# Surrogate-model predictions for materials that may not exist

We ran ML-r2SCAN on Ca1 Ga1 Sr2 (I4/mmm, No. 139) and found that its Poisson's ratio σ is 0.210.

When the (010) face of Co3 Rb2 Se4 (Ibam, No. 72) is calculated with ML-r2SCAN, the filled surface-state level above Ev is 0.255 eV.

We ran ML-r2SCAN on Ni1 Rh2 Zn4 (I4/mmm, No. 139) and found that its elastic constant C33 is 230 GPa.

We ran ML-r2SCAN on La2Pt2Zn15 (R-3m) and found that its ρ × λ (worst axis) is 22.0 ×10⁻¹⁶ Ω m².

When Ag1 C1 F3 O3 S1 (R-3, No. 148) is calculated with ML-r2SCAN, the ⟨ωph⟩ is 471 1/cm.

We ran ML-r2SCAN+rVV10 shifted to the HSE06 gap on beta-ZrNBr and found that its static refractive index n(0) is 2.39.

We ran ML-r2SCAN on La1 Mn2 Sn2 (Imma, No. 74) and found that its elastic modulus is 96 GPa.

We ran ML-r2SCAN+rVV10 on Mg2STe (I-42d) and found that its volume is 27.5 Å^3/atom.